Estimated by a model fitted to DFT

| crystal | method | remark | work of separation [J/m^2] |
|---|---|---|---|
| F-43m GaAs(111)A on P-3m1 CaI2(0001) | estimated r2SCAN+rVV10 | - | 0.2 |
| P42/nmc ZrO2(100) grown on Fm-3m PbS(110) | estimated r2SCAN+rVV10 | - | 0.7 |
| Rh(001) on LiGaO2(100) (β-NaFeO2 type) | estimated r2SCAN+rVV10 | this method failed a lab check: a work of adhesion's change between two substrates | 2.4 |
| I4/mmm Y2BiO2(103) on I41/amd MoB(001) | estimated r2SCAN+rVV10 | - | 1.8 |
| R-3m NaRhO2(10-14) grown on I4/mmm Rb2CaH4(001) | estimated r2SCAN+rVV10 | - | 0.7 |
| P-6m2 WC(10-10) grown on P63/mmc CaIn2P2(0001) | estimated r2SCAN+rVV10 | this method failed a lab check: work of separation | 2.3 |
| I-42d AgInTe2(001) grown on Pm-3m RbAu(100) | estimated r2SCAN+rVV10 | - | 0.8 |
| Pnnm CuSe2(010) grown on R-3c InF3(10-14) | estimated r2SCAN+rVV10 | this method failed a lab check: work of separation | 0.6 |